Properties predicted by machine learning

formula  method  remark  n-SBH [eV]
Mo₃B₂(201) [P4/mbm]/BeO(101̄0) [P6₃mc] Schottky contact  ML-r2SCAN+rVV10 with HSE06 band edges  this method failed a lab check  5.07